Approximate values from a learned model for known or invented materials (not first-principles results)

ordered Mg$_{0.5}$Hg$_{0.5}$SiP$_{2}$ (space group I-4), aluminum on the silicon site (Al$_\text{Si}$), in the growth that favours it most | ML-r2SCAN with HSE06 band edges (remark: further charges may be stable) | energy of defect formation with the Fermi level at the gap centre: 0.47 eV
Ba$_{6}$Bi$_{2}$Te$_{2}$AuO$_{13}$ (space group Cmcm) | ML-r2SCAN | ΔE$_{f}$: -2.06 eV/atom
FeIn$_{7}$V$_{8}$O$_{28}$ (space group P1) | ML-r2SCAN+U (remark: without LO-TO splitting) | maximum zone-center phonon frequency (no LO-TO splitting): 871 cm-1
CoMnSnF6 (space group R3), (11-20) surface | ML-r2SCAN | γ$_{surf}$: 0.37 J/m2
Ti$_{3}$Ir$_{2}$Cu (110) (space group Cmmm) | ML-r2SCAN | workfunction: 3.88 eV
NaSr$_{2}$InI$_{6}$ (space group P-31m) | ML-r2SCAN+rVV10 | estimated band gap: 3.28 eV
CaZr5Se8 (space group I-4) | ML-r2SCAN+rVV10 | bare plasma frequency ω$_{pl}$: 1.90 eV
Ba2CuAu2 (space group C2/m), (010) surface | ML-r2SCAN | workfunction: 2.58 eV
Al$_{2}$ZnCu$_{2}$Si$_{4}$O$_{14}$ (space group P2) | ML-r2SCAN | hole eff. mass: 12.3 m_0
Sr$_{6}$Pr$_{4}$Zn$_{20}$Ir$_{5}$Pt$_{3}$ (space group Fm-3m) | ML-r2SCAN | shear modulus of elasticity: 34.8 GPa
SnSeS (space group P3m1), nitrogen on the sulfur site (N$_\text{S}$) | ML-r2SCAN+rVV10 with HSE06 band edges (remark: further charges may be stable) | acceptor level (0/-) above E$_{v}$: 0.92 eV
KNa6TaO6 (space group Cm) | ML-r2SCAN | electronic part of the relative permittivity (ε$_{el}$): 2.77
Zn$_{0.125}$Cd$_{0.875}$S$_{0.1875}$Se$_{0.8125}$/Mg$_{0.625}$Cd$_{0.375}$Se heterojunction, coherently strained to (001)-oriented CdSe | ML-HSE06 with spin–orbit coupling (remark: this method failed a lab check) | conduction band offset E$_{c}$(second layer) − E$_{c}$(first layer): 0.66 eV
Mg$_{0.98}$Y$_{0.02}$O$_{x}$N$_{y}$ glass (N/(N+O) = 0.5) | ML-r2SCAN+rVV10 (remark: a learned potential made the glass) | ρ: 2.82 g/cm^3
strontium tellurite (SrTeO$_{3}$) (space group P2$_{1}$/m) | ML-r2SCAN (remark: without LO-TO splitting) | maximum zone-center phonon frequency (no LO-TO splitting): 761 cm-1
AgIn$_{2}$PSe$_{2}$ (space group I-4m2), strontium on the silver site (Sr$_\text{Ag}$), in the growth that favours it most | ML-r2SCAN+rVV10 with HSE06 band edges (remark: further charges may be stable) | energy of defect formation with the Fermi level at the gap centre: 1.06 eV